Task: estimate the ML-r2SCAN result for the Pd2Ge/diamond(110) metal-semiconductor junction.
Answer: interface energy 4.79 J/m²

Q: What does ML-HSE06 give for Nb2InBaN5 [P2_12_12_1]?
A: The electronic permittivity is 5.96.

Task: estimate the ML-HSEsol result for Hg3OS2 [C2].
Answer: estimated band gap 2.02 eV

Task: estimate the ML-r2SCAN+rVV10 result for Zn3Al2Sn3As8 [I-43m].
Answer: formation energy -0.30 eV per atom

Q: What does ML-PBEsol give for Mn2V2N3 [R-3m]?
A: The bulk modulus is 307 GPa.

Q: What does ML-r2SCAN with HSE06 band edges give for a lithium substitutional on magnesium (Li_Mg) in PtMgSr3O6 [R-3c] (in the growth environment that most promotes this defect) (remark: further charges may be stable)?
A: The formation energy with Fermi level in mid gap is -0.96 eV.

Q: What does ML-r2SCAN+rVV10 with HSE06 band edges give for a monoclinic HfSe3(001)/trigonal MgI2(0001) heterostructure?
A: The valence offset (film less substrate) is 1.01 eV.

Q: What does ML-r2SCAN give for Sn0.63Ge0.29W0.08Ox glass (remark: a learned potential made the glass)?
A: The static dielectric constant is 12.5.

Task: estimate the ML-HSE06 result for the (100) surface plane of CaFrAsO4 [P2_1/m] (from the bulk band edges).
Answer: ionization potential 6.03 eV

Q: What does ML-r2SCAN give for MgSc2S4 [Cmc21]?
A: The electronic permittivity by r2SCAN is 6.65.

Task: estimate the ML-HSE06 on a learned potential's paths result for vacancy-mediated barium self-diffusion in 6H-Ta2Ba4O9 [P6_3/m] (ion charge: 2, path: the easiest).
Answer: migration barrier 0.99 eV

Task: estimate the ML-r2SCAN+rVV10 result for CeCaK2Se4 [P1].
Answer: mean electron effective mass 40 electron masses

Q: What does ML-r2SCAN give for the (110) surface plane of LaCa4Si10N17 [I-4m2]?
A: The ionization potential is 4.42 eV.

Task: estimate the ML-HSE06 result for NiFe2Tc [Cmcm].
Answer: estimated band gap 0.00 eV

Q: What does ML-r2SCAN+rVV10 give for Bi3GeS6 [Cmc21]?
A: The plasma frequency is 1.94 eV.

Task: estimate the ML-r2SCAN result for Cu6Hf2BaSe4S4 [P-42m] (remark: without LO-TO splitting).
Answer: highest zone-center phonon frequency 372 cm⁻¹

Q: What does ML-r2SCAN give for GaV5 [P6/mmm]?
A: The plasma frequency is 2.89 eV.

Q: What does ML-r2SCAN+rVV10 give for RbYSe4 [P4/nbm] (at 300 K)?
A: The isotopically pure lattice thermal conductivity is 1.85 W/(m K).

Task: estimate the ML-HSE06 + spin-orbit coupling result for the junction between AlN and In0.3125Al0.1875Ga0.5N, pseudomorphic on AlN(0001) (remark: this method failed a lab check).
Answer: hole barrier from the first layer into the second -1.06 eV

Task: estimate the ML-r2SCAN+rVV10 result for Cd2PbCs2Se4 [C2/m].
Answer: bulk modulus 28.7 GPa

Q: What does ML-r2SCAN+rVV10 with HSE06 band edges give for a cubic NaI(110)/cubic Si(111) heterostructure?
A: The valence offset (film less substrate) is -2.47 eV.

Task: estimate the ML-r2SCAN+rVV10 with HSE06 band edges result for a cubic BaF2(110)/cubic ZnTe(111)B heterostructure.
Answer: valence offset (film less substrate) -4.70 eV

Task: estimate the ML-DD-RSH-CAM result for Co on Ge's site in Ge2SeO [P21/m] (remark: further charges may be stable).
Answer: transition level above valence band (+1/0) 0.11 eV

Task: estimate the ML-HSEsol result for BeCd3Hg2Te6 [I-42d].
Answer: formation energy -0.41 eV per atom

Task: estimate the ML-r2SCAN result for the NiSi/AlGaN2(10-10) metal-semiconductor junction.
Answer: interface energy 1.62 J/m²

Task: estimate the ML-r2SCAN result for Cu8IrMn3Te2 [R-3m].
Answer: shear modulus 25.3 GPa

Task: estimate the ML-r2SCAN+rVV10 result for a bilayer of NaB(OH)4 (remark: this method failed a lab check).
Answer: work of separation 0.563 J/m²

Q: What does ML-r2SCAN+rVV10 give for orthorhombic ZrSi2(010) on orthorhombic Ag2BaSnSe4(010) (remark: this method failed a lab check)?
A: The work of separation is 1.68 J/m².

Q: What does ML-HSE06 give for the (104) surface plane of Ga3Al3Sr6Se10S5 [P2/m] (from the bulk band edges)?
A: The ionization potential is 5.74 eV.

Q: What does an ML model of the study of adsorption in HSE06 (starting from r2SCAN's structures) give for the (0001) surface plane of Al2Ni3Sc [P-3m1]?
A: The adsorption energy of H2O by HSE06 is -0.74 eV.

Q: What does ML-r2SCAN+U give for Mn3Ni2Mg3O8 [C222] (remark: without LO-TO splitting)?
A: The highest zone-center phonon frequency is 567 cm⁻¹.

Task: estimate the ML-r2SCAN result for Ga and Pt on each other's sites in Sr2Pt2Ga [C2/c] (charge: 0).
Answer: energy to exchange two nearby atoms 1.26 eV